Estimated by a model fitted to DFT

Within ML-r2SCAN+rVV10, WC-type MoP (10-11) deposited on SiO2 (101) (I-42d) (remark: this method failed a lab check: work of separation) is found to have a separation work of 2.17 J/m².

Within ML-r2SCAN+rVV10, the V (110)/GaN (10−10) interface (remark: this method failed its lab check) is found to have an ideal work of separation (W_sep) of 3.35 J/m².